These calculated values have been blurred a little, so none is exact

{"compound": "monoclinic HfO2", "space_group": "P21/c", "system": "Lu in place of one Hf atom next to Sr in place of one Hf atom", "method": "approximate HSE06", "remark": "the host may rearrange around Lu_Hf–Sr_Hf(0); the host may rearrange around Lu_Hf–Sr_Hf(-1)", "transition level below conduction band (0/-1) [eV]": 4.47}